Properties predicted by machine learning for materials that may not exist.

At the ML-DFT (r2SCAN) level, ZnSiSe glass (atomic ratio Zn:Si:Se = 32:17:51) (remark: a learned potential made the glass) shows a total dielectric constant (electronic + ionic) of 10.4.
At the ML-DFT (r2SCAN) level, amorphous Ta67N33 at 2.442 g/cm³ (remark: a learned potential made the glass) shows a total dielectric constant (electronic + ionic) of 17.8.
According to ML-DFT (r2SCAN), amorphous Zr57Al33Ga10 oxide (remark: a learned potential made the glass) has a total dielectric constant (electronic + ionic) of 17.6.
According to ML-DFT (r2SCAN), GeSbTeSe glass (atomic ratio Ge:Sb:Te:Se = 19:19:11:51) (remark: a learned potential made the glass) has a total dielectric constant (electronic + ionic) of 17.2.
At the ML-DFT (r2SCAN) level, GeSbSe glass (atomic ratio Ge:Sb:Se = 26:7:67) (remark: a learned potential made the glass) shows a total dielectric constant (electronic + ionic) of 9.7.
At the ML-DFT (r2SCAN) level, amorphous B39Si34Zn27 oxide (remark: a learned potential made the glass) shows a total dielectric constant (electronic + ionic) of 5.54.
According to ML-DFT (r2SCAN), non-crystalline La2O3-TiO2 (molar ratio 69.5:30.5) (remark: a learned potential made the glass) has a total dielectric constant (electronic + ionic) of 25.6.
At the ML-DFT (r2SCAN) level, Hf–Y–Al–La–O–N glass (28.1 at.% Hf, 5.3 at.% Y, 3.4 at.% Al, 1.1 at.% La, 44 at.% O and 18 at.% N) (remark: a learned potential made the glass) shows a total dielectric constant (electronic + ionic) of 21.3.
According to ML-DFT (r2SCAN), amorphous Ti63Hf25Nb12 oxide (remark: a learned potential made the glass) has a total dielectric constant (electronic + ionic) of 26.4.
At the ML-DFT (r2SCAN) level, Zn37Si8.7O54.3 glass (remark: a learned potential made the glass) shows a total dielectric constant (electronic + ionic) of 10.5.
According to ML-DFT (r2SCAN), SnGeSbTe glass (atomic ratio Sn:Ge:Sb:Te = 15:30:19:36) (remark: a learned potential made the glass) has a total dielectric constant (electronic + ionic) of 39.6.
According to ML-DFT (r2SCAN), Nb–Ta–O–N glass (21 at.% Nb, 11.8 at.% Ta, 37.6 at.% O and 29.6 at.% N) (remark: a learned potential made the glass) has a total dielectric constant (electronic + ionic) of 28.6.
At the ML-DFT (r2SCAN) level, TiSiSe glass (atomic ratio Ti:Si:Se = 35:13:52) (remark: a learned potential made the glass) shows a total dielectric constant (electronic + ionic) of 15.8.
At the ML-DFT (r2SCAN) level, amorphous Al45In7Te39Se9 (remark: a learned potential made the glass) shows a total dielectric constant (electronic + ionic) of 13.2.
According to ML-DFT (r2SCAN), Al19.5Ti15.2W1.4O63.9 glass (remark: a learned potential made the glass) has a total dielectric constant (electronic + ionic) of 15.8.
At the ML-DFT (r2SCAN) level, Ti–Sc–B–O–N glass (31.7 at.% Ti, 4.8 at.% Sc, 3.2 at.% B, 30.2 at.% O and 30.2 at.% N) (remark: a learned potential made the glass) shows a total dielectric constant (electronic + ionic) of 32.2.
According to ML-DFT (r2SCAN), GeSbSe glass (atomic ratio Ge:Sb:Se = 52:27:21) (remark: a learned potential made the glass) has a total dielectric constant (electronic + ionic) of 28.5.
According to ML-DFT (r2SCAN), GeSiTeSe glass (atomic ratio Ge:Si:Te:Se = 34:24:17:25) (remark: a learned potential made the glass) has a total dielectric constant (electronic + ionic) of 15.6.
According to ML-DFT (r2SCAN), SiC:H glass (20 at.% Si, 35 at.% C and 45 at.% H, ρ = 2.515 g/cm³) (remark: a learned potential made the glass) has a total dielectric constant (electronic + ionic) of 7.40.
At the ML-DFT (r2SCAN) level, Ge28.7Si4.7O66.7 glass (remark: a learned potential made the glass) shows a total dielectric constant (electronic + ionic) of 5.30.
At the ML-DFT (r2SCAN) level, amorphous Zr78Te22 oxide (remark: a learned potential made the glass) shows a total dielectric constant (electronic + ionic) of 21.4.
At the ML-DFT (r2SCAN) level, BCN:H glass (66 at.% B, 19 at.% C, 5 at.% N and 10 at.% H, ρ = 2.025 g/cm³) (remark: a learned potential made the glass) shows a total dielectric constant (electronic + ionic) of 11.8.
According to ML-DFT (r2SCAN), W14.4Ga8.4Hf7.2O70.1 glass (remark: a learned potential made the glass) has a total dielectric constant (electronic + ionic) of 10.4.
According to ML-DFT (r2SCAN), AgGeS glass (atomic ratio Ag:Ge:S = 17:32:51) (remark: a learned potential made the glass) has a total dielectric constant (electronic + ionic) of 15.3.
At the ML-DFT (r2SCAN) level, amorphous Ti86Si14 oxynitride with 50% N (remark: a learned potential made the glass) shows a total dielectric constant (electronic + ionic) of 30.7.
At the ML-DFT (r2SCAN) level, GaSeS glass (atomic ratio Ga:Se:S = 21:73:6) (remark: a learned potential made the glass) shows a total dielectric constant (electronic + ionic) of 10.9.
According to ML-DFT (r2SCAN), amorphous Al58As31Ti11 oxide (remark: a learned potential made the glass) has a total dielectric constant (electronic + ionic) of 9.6.
At the ML-DFT (r2SCAN) level, Zr13.8Al12.2Ca10.2Y3.1O60.7 glass (remark: a learned potential made the glass) shows a total dielectric constant (electronic + ionic) of 15.5.
At the ML-DFT (r2SCAN) level, Hf–Zr–O–N glass (29 at.% Hf, 8.6 at.% Zr, 36.8 at.% O and 25.6 at.% N) (remark: a learned potential made the glass) shows a total dielectric constant (electronic + ionic) of 25.4.
According to ML-DFT (r2SCAN), amorphous Si72C28 at 2.199 g/cm³ (remark: a learned potential made the glass) has a total dielectric constant (electronic + ionic) of 16.1.
At the ML-DFT (r2SCAN) level, GePSe glass (atomic ratio Ge:P:Se = 19:15:66) (remark: a learned potential made the glass) shows a total dielectric constant (electronic + ionic) of 8.6.
According to ML-DFT (r2SCAN), amorphous Si46H41P13 oxide (remark: a learned potential made the glass) has a total dielectric constant (electronic + ionic) of 4.23.